formula  method  remark  Young modulus [GPa]
glassy Se₀.₆₉Ti₀.₃₁  ML-r²SCAN+rVV10  a learned potential made the glass  35.6
glassy silicon yttrium barium oxynitride (Si₀.₆₉Y₀.₂₃Ba₀.₀₈O₁.₂₄₇N₀.₃₇₂)  ML-r²SCAN+rVV10  a learned potential made the glass  96
glassy Te₀.₆₉F₀.₃₁  ML-r²SCAN+rVV10  a learned potential made the glass  24.2
amorphous B81Al19 oxynitride with 47% N  ML-r²SCAN+rVV10  a learned potential made the glass  96